Surrogate-model predictions

Task: estimate the ML-estimated r²SCAN+rVV10 result for tetragonal TiH2(101) covered by bcc Li(110).
Answer: work per unit area to separate the interface into two free surfaces 1.4 J m⁻²

Q: What does ML-estimated r²SCAN+rVV10 give for cubic V3Sn(110) covered by cubic V3Sb(110)?
A: The work per unit area to separate the interface into two free surfaces is 6.9 J m⁻².

Task: estimate the ML-estimated r²SCAN+rVV10 result for monoclinic ZrS3(001) covered by 1T-PdTe2(0001) (remark: this method failed a lab check: work of separation).
Answer: work per unit area to separate the interface into two free surfaces 0.3 J m⁻²

Task: estimate the ML-estimated r²SCAN+rVV10 result for X1 oxyorthosilicate-structured La2SiO5(−101) with a TiN(001) overlayer (remark: this method failed a lab check: a work of adhesion's change between two substrates).
Answer: reversible work per unit area to separate the interface into two free surfaces 1 J m⁻²

Task: estimate the ML-estimated r²SCAN+rVV10 result for chalcopyrite CaGeN2(001) covered by fcc Pd(100) (remark: this method failed a lab check: work of separation).
Answer: work per unit area to separate the interface into two free surfaces 2.7 J m⁻²

Q: What does ML-estimated r²SCAN+rVV10 give for cubic YB12(100) covered by cubic HoTl(100)?
A: The work per unit area to separate the interface into two free surfaces is 3.6 J m⁻².

Task: estimate the ML-estimated r²SCAN+rVV10 result for rock-salt TmN(100) covered by rhombohedral CdCl2(0001).
Answer: work per unit area to separate the interface into two free surfaces 0.4 J m⁻²

Task: estimate the ML-estimated r²SCAN+rVV10 result for Fm-3m TaN(100) on Pa-3 PdSb2(110).
Answer: work per unit area to separate the interface into two free surfaces 1.8 J m⁻²

Q: What does ML-estimated r²SCAN+rVV10 give for Cmcm Sr2Ta2O7(010) on P4mm BaTiO3(110)?
A: The work per unit area to separate the interface into two free surfaces is 1.1 J m⁻².

Task: estimate the ML-estimated r²SCAN+rVV10 result for hexagonal WN(0001) covered by L12 ScRh3(111).
Answer: work per unit area to separate the interface into two free surfaces 6.3 J m⁻²

Task: estimate the ML-estimated r²SCAN+rVV10 result for cubic V3Sn(100) covered by trigonal HfTe2(0001).
Answer: work per unit area to separate the interface into two free surfaces 1.3 J m⁻²

Task: estimate the ML-estimated r²SCAN+rVV10 result for tetragonal Mo2B(001) covered by cubic BaMoO3(100).
Answer: work per unit area to separate the interface into two free surfaces 4.4 J m⁻²

Q: What does ML-estimated r²SCAN+rVV10 give for orthorhombic BaAu2P4(001) covered by cubic SrSe(100)?
A: The work per unit area to separate the interface into two free surfaces is 0.5 J m⁻².

Task: estimate the ML-estimated r²SCAN+rVV10 result for rhombohedral Fe2O3(01-12) covered by cubic LaZn(110) (remark: this method failed a lab check: work of separation).
Answer: work per unit area to separate the interface into two free surfaces 2.4 J m⁻²

Task: estimate the ML-estimated r²SCAN+rVV10 result for orthorhombic ScSi(001) covered by rhombohedral Sb(0001).
Answer: work per unit area to separate the interface into two free surfaces 0.9 J m⁻²

Q: What does ML-estimated r²SCAN+rVV10 give for hexagonal La(0001) covered by orthorhombic BaPd(010)?
A: The work per unit area to separate the interface into two free surfaces is 1 J m⁻².